formula & symmetry & theory & remark & result \\
\hline
a-Sc–Si–O–N (25.2 at.% Sc, 14.8 at.% Si, 45.7 at.% O and 14.4 at.% N) & - & ML-HSE & a learned potential made the glass & estimated gap with tail states 4.22 eV \\
IrLa$_2$O$_2$RhSm$_2$ & P$\bar{3}$1m & ML-r²SCAN & 4f levels left out & estimated band gap 0.00 eV \\
Ge$_2$RhY$_2$ & Pbcm & ML-r²SCAN & - & shear modulus 58 GPa \\
FeHfNi(011) surface & Cmcm & ML-r²SCAN & - & work function 3.91 eV \\